Rb2Na3ReO6 (P-1), interstitial Na
functional: ML-r2SCAN with HSE06 band edges
remark: further charges may be stable
transition level above valence band (+1/0): 3.14 eV